# Machine-learning estimates for real and hypothetical materials

Task: estimate the ML-r²SCAN+rVV10 with HSE06 band edges result for Ge vacancy in Ge4Se9 (Pca21) (remark: further charges may be stable).
Answer: (0/−) level relative to the valence band maximum 1.55 eV